{"formula": "non-crystalline Hf0.72Ta0.22Nb0.06O2.14", "xc": "ML-r2SCAN+rVV10", "remark": "a learned potential made the glass", "formation energy [eV/atom]": -3.51}
{"formula": "amorphous Co66P20Si14", "xc": "ML-DFT-r2SCAN", "remark": "a learned potential made the glass", "formation energy [eV/atom]": -0.22}
{"formula": "amorphous As79Zn15Ga6 oxide", "xc": "ML-r2SCAN+rVV10", "remark": "a learned potential made the glass", "formation energy [eV/atom]": -1.55}
{"formula": "non-crystalline BH (atomic ratio B:H = 91:9, density 2.244 g/cm³)", "xc": "ML-r2SCAN+rVV10", "remark": "a learned potential made the glass", "formation energy [eV/atom]": 0.21}
{"formula": "amorphous B43Zn27Si21Al9 oxide", "xc": "ML-r2SCAN+rVV10", "remark": "a learned potential made the glass", "formation energy [eV/atom]": -2.47}
{"formula": "non-crystalline Zr0.48N0.43Al0.05Ta0.04", "xc": "ML-DFT-r2SCAN", "remark": "a learned potential made the glass", "formation energy [eV/atom]": -1.36}
{"formula": "a-Ta0.46Mo0.36C0.18", "xc": "ML-DFT-r2SCAN", "remark": "a learned potential made the glass", "formation energy [eV/atom]": 0.00}
{"formula": "non-crystalline Ta0.5Nb0.42Y0.08O2.42", "xc": "ML-r2SCAN+rVV10", "remark": "a learned potential made the glass", "formation energy [eV/atom]": -3.00}
{"formula": "amorphous Si61Co33In6 oxide", "xc": "ML-r2SCAN+rVV10", "remark": "a learned potential made the glass", "formation energy [eV/atom]": -2.60}
{"formula": "non-crystalline Fe0.37P0.26Co0.23Si0.14", "xc": "ML-DFT-r2SCAN", "remark": "a learned potential made the glass", "formation energy [eV/atom]": -0.19}
{"formula": "a-Ir0.48W0.44Au0.08", "xc": "ML-DFT-r2SCAN", "remark": "a learned potential made the glass", "formation energy [eV/atom]": 0.10}
{"formula": "non-crystalline Si0.69Nb0.21B0.1O2.05", "xc": "ML-r2SCAN+rVV10", "remark": "a learned potential made the glass", "formation energy [eV/atom]": -2.89}
{"formula": "non-crystalline Fe-B (40 at.% B, balance Fe)", "xc": "ML-DFT-r2SCAN", "remark": "a learned potential made the glass", "formation energy [eV/atom]": -0.04}
{"formula": "amorphous Al75Ba25 oxynitride with 32% N", "xc": "ML-r2SCAN+rVV10", "remark": "a learned potential made the glass", "formation energy [eV/atom]": -2.57}
{"formula": "non-crystalline Se0.41Sb0.39Ge0.2", "xc": "ML-r2SCAN+rVV10", "remark": "a learned potential made the glass", "formation energy [eV/atom]": -0.06}
{"formula": "amorphous Sb24Si14Se58S4", "xc": "ML-r2SCAN+rVV10", "remark": "a learned potential made the glass", "formation energy [eV/atom]": -0.29}
{"formula": "non-crystalline Bi0.65W0.35O2.02", "xc": "ML-r2SCAN+rVV10", "remark": "a learned potential made the glass", "formation energy [eV/atom]": -1.79}
{"formula": "non-crystalline Te0.73Si0.14Ge0.07As0.06", "xc": "ML-r2SCAN+rVV10", "remark": "a learned potential made the glass", "formation energy [eV/atom]": 0.06}
{"formula": "non-crystalline Si0.54Nb0.31Ba0.15", "xc": "ML-DFT-r2SCAN", "remark": "a learned potential made the glass", "formation energy [eV/atom]": -0.26}
{"formula": "a-Zr0.32Hf0.31Ca0.3Cu0.07", "xc": "ML-DFT-r2SCAN", "remark": "a learned potential made the glass", "formation energy [eV/atom]": 0.23}
{"formula": "amorphous Si58Al22Ca20 oxide", "xc": "ML-r2SCAN+rVV10", "remark": "a learned potential made the glass", "formation energy [eV/atom]": -3.12}
{"formula": "amorphous Co42Ga20Zr24Hf14", "xc": "ML-DFT-r2SCAN", "remark": "a learned potential made the glass", "formation energy [eV/atom]": -0.22}
{"formula": "amorphous Co66Zr20Y14", "xc": "ML-DFT-r2SCAN", "remark": "a learned potential made the glass", "formation energy [eV/atom]": -0.03}
{"formula": "amorphous Al62Si27Hf11 oxide", "xc": "ML-r2SCAN+rVV10", "remark": "a learned potential made the glass", "formation energy [eV/atom]": -3.19}
{"formula": "amorphous Hf90Ni10 oxide", "xc": "ML-r2SCAN+rVV10", "remark": "a learned potential made the glass", "formation energy [eV/atom]": -3.61}
{"formula": "non-crystalline Ge0.48Te0.32Se0.2", "xc": "ML-r2SCAN+rVV10", "remark": "a learned potential made the glass", "formation energy [eV/atom]": 0.00}
{"formula": "non-crystalline Ti0.43Y0.36Nb0.21O1.93", "xc": "ML-r2SCAN+rVV10", "remark": "a learned potential made the glass", "formation energy [eV/atom]": -3.44}
{"formula": "non-crystalline gallium indium yttrium silicon oxynitride (Ga0.47In0.21Y0.18Si0.14O0.224N0.897)", "xc": "ML-r2SCAN+rVV10", "remark": "a learned potential made the glass", "formation energy [eV/atom]": -1.20}
{"formula": "non-crystalline In0.6Sn0.15W0.15P0.1O1.9", "xc": "ML-r2SCAN+rVV10", "remark": "a learned potential made the glass", "formation energy [eV/atom]": -1.96}
{"formula": "non-crystalline Ta0.6Mg0.4O1.9", "xc": "ML-r2SCAN+rVV10", "remark": "a learned potential made the glass", "formation energy [eV/atom]": -3.05}
{"formula": "amorphous Si86Al14 oxynitride with 69% N", "xc": "ML-r2SCAN+rVV10", "remark": "a learned potential made the glass", "formation energy [eV/atom]": -1.61}
{"formula": "a-Fe0.79Hf0.13B0.08", "xc": "ML-DFT-r2SCAN", "remark": "a learned potential made the glass", "formation energy [eV/atom]": 0.04}